Surrogate-model predictions

We ran surrogate r²SCAN+rVV10 on cubic antiperovskite Sr₃BiN(110) grown on monoclinic InTaO₄(110) and found that its work of separation W_sep is 2 J m-2.
When P42/nmc Nb4O5(100) on P4/mmm NbIr(101) is calculated with surrogate r²SCAN+rVV10, the work of separation W_sep is 4.12 J m-2.
We ran surrogate r²SCAN+rVV10 on cubic TmAu(110) grown on orthorhombic GeAsSe(001) (remark: this method failed a lab check: work of separation) and found that its work of separation W_sep is 1.49 J m-2.
We ran surrogate r²SCAN+rVV10 on cubic TbHg(110) grown on orthorhombic BiVO₄(010) (remark: this method failed a lab check: work of separation) and found that its work of separation W_sep is 2.16 J m-2.
When α-Co₂Si(101) grown on tetragonal FePt(100) is calculated with surrogate r²SCAN+rVV10, the work of separation W_sep is 4.81 J m-2.
We ran surrogate r²SCAN+rVV10 on Pa-3 ZnSe2(100) on Pa-3 MgSe2(110) and found that its work of separation W_sep is 0.44 J m-2.
We ran surrogate r²SCAN+rVV10 on cubic ZnS(111)A grown on rhombohedral GeSb₂Te₄(0001) and found that its work of separation W_sep is 0.25 J m-2.
We ran surrogate r²SCAN+rVV10 on hexagonal Zr₅Al₃C(101̄1) grown on rhombohedral Ni₃S₂(213̄1) and found that its work of separation W_sep is 3.18 J m-2.
We ran surrogate r²SCAN+rVV10 on tetragonal CuAu(101) grown on cubic perovskite RbCaF₃(100) (remark: this method failed a lab check: work of separation) and found that its work of separation W_sep is 0.54 J m-2.
We ran surrogate r²SCAN+rVV10 on Pnnm CuSe2(101) on P63/mmc Co(0001) and found that its work of separation W_sep is 2.49 J m-2.
We ran surrogate r²SCAN+rVV10 on Fm-3m Ag(100) on P-3m1 PtSe2(0001) and found that its work of separation W_sep is 0.98 J m-2.
We ran surrogate r²SCAN+rVV10 on tetragonal SnO₂(101) grown on orthorhombic SiS₂(100) and found that its work of separation W_sep is 0.26 J m-2.
When hexagonal Zr₅Al₃C(101̄0) grown on tetragonal NdOBr(001) is calculated with surrogate r²SCAN+rVV10 (remark: this method failed a lab check: work of separation), the work of separation W_sep is 0.45 J m-2.
We ran surrogate r²SCAN+rVV10 on cubic ScPd₃(110) grown on monoclinic TiO(201) and found that its work of separation W_sep is 3.06 J m-2.
We ran surrogate r²SCAN+rVV10 on tetragonal YSi₂(001) grown on zircon-type HfSiO₄(100) (remark: this method failed a lab check: work of separation) and found that its work of separation W_sep is 0.7 J m-2.
We ran surrogate r²SCAN+rVV10 on trigonal Sc₂C(0001) grown on tetragonal SrGa₄(101) and found that its work of separation W_sep is 2.47 J m-2.
We ran surrogate r²SCAN+rVV10 on hexagonal NbB₂(112̄0) grown on tetragonal WSi₂(101) and found that its work of separation W_sep is 3.14 J m-2.
When trigonal Ti₃O(0001) grown on hexagonal MoTe₂(0001) is calculated with surrogate r²SCAN+rVV10 (remark: this method failed a lab check: work of separation), the work of separation W_sep is 1.88 J m-2.
When cubic YbHg(110) grown on orthorhombic Si₂N₂O(110) is calculated with surrogate r²SCAN+rVV10 (remark: this method failed a lab check: work of separation), the work of separation W_sep is 2.34 J m-2.
When orthorhombic Au₂O₃(100) grown on cubic Si(111) is calculated with surrogate r²SCAN+rVV10, the work of separation W_sep is 4.34 J m-2.
When monoclinic ScNbO₄(010) grown on monoclinic HgCdO₂(111̄) is calculated with surrogate r²SCAN+rVV10, the work of separation W_sep is 1.12 J m-2.
We ran surrogate r²SCAN+rVV10 on ζ-Fe2N-structured W₂C(111) covered by Re(0001) (remark: this method has passed no lab check, and failed one on pairs that react) and found that its work of separation W_sep is 4.44 J m-2.
When Pm-3m HfIr3(110) on Pm-3m Sr3SnO(100) is calculated with surrogate r²SCAN+rVV10, the work of separation W_sep is 2.73 J m-2.
We ran surrogate r²SCAN+rVV10 on CrB-structured TaB(111) covered by Pb(001) (remark: this method has passed no lab check, and failed one on pairs that react) and found that its work of separation W_sep is 1.82 J m-2.